Values estimated by a neural network for real and hypothetical materials (not first-principles results).

According to ML-r2SCAN, Ni$_{2}$BaGe$_{2}$ [No. 63] has a C$_{66}$ of 46.1 GPa.

According to ML-r2SCAN, Be$_{7}$SiN$_{6}$ [No. 216] has a Debye sound velocity v$_{D}$ of 7.23 km/s.

According to ML-r²SCAN+rVV10, VTl$_{2}$CsSe$_{4}$ [No. 121] has an in-plane (ab) electron effective mass of 2.87 m0.

According to ML-r²SCAN+rVV10, Y$_{8}$SiSb$_{3}$W$_{3}$ [No. 58] has a Re ε$_{r}$ at 633 nm wavelength of 7.2.